Rough figures, taken from calculations and perturbed at random.

Property: top of the highest hop in which the guest moves; system: diffusion of the Y_Ti-Vac_Ti complex in titania (P42/mnm, rutile, charge state -5) (remark: The guest and the vacancy have formal charges of one sign, so they may repel, and be kept together only by the definition); approximate r2SCAN value: about 1.49 eV.
Question: For the gallium–gallium complex (Ga_Cd–Ga_Cd) in zinc-blende cadmium telluride (F-43m), what is the binding energy (positive if they attract) (Ga_Cd(+1) + Ga_Cd(+1) → Ga_Cd–Ga_Cd(+2)) in approximate HSE06? Answer: -0.3 eV.
Note that the approximate r2SCAN top of the highest hop in which the guest moves for diffusion of the Sn_Ti-Vac_Ti complex in titanium (P63/mmc, hcp) is 0.66 eV.
Note that the approximate r2SCAN migration barrier (along [0 0 1]) for Ar migration by the interstitial mechanism in TiO2 (P42/mnm, rutile, charge 0) (remark: In r2SCAN a form with the displaced host atom further from the guest, or the host further rearranged, lies up to 0.3 eV below the lowest compact form) is 0.9 eV.
When the scandium–scandium complex (Sc_Al–Sc_Al) in w-aluminum nitride is treated with approximate HSE06, the binding energy (positive if they attract) (between neutral defects) is about -0.08 eV.
For P migration by the interstitial mechanism in BAs (F-43m, zinc-blende, charge +1), we find the approximate HSE06 migration barrier (in all three dimensions) to be about 1.09 eV.
The approximate r2SCAN (VASP, relaxed) value of the shift of the electron barrier for sample 11 of the contact of amorphous Ti0.50Si0.50 on silicon with Si replaced by Ga at plane 4, site 1 (4 Si neighbours) is about 0.4 eV.
Approximate HSE06 binding energy (positive if they attract) (Fermi level at the valence band's top) for the indium–yttrium complex (In_Sn–Y_Sn) in α-stannous oxide (P4/nmm): 0.22 eV.
Estimated hole barrier from the first layer into the second for the In0.9375Al0.0625As0.5625P0.4375/In0.9375Al0.0625As0.9375P0.0625 interface, pseudomorphic on GaSb(001) (approximate HSE06 + SOC): about 0.0 eV.
